Estimated by a model fitted to DFT

silicon, Cu_Si-Li_i pair; ML-predicted HSE06; binding energy (positive if they attract) (between neutral defects) 1.42 eV
GeO2 (P3121), interstitial molybdenum diffusion, α-quartz, charge +2; surrogate r2SCAN; activation energy for migration 1.08 eV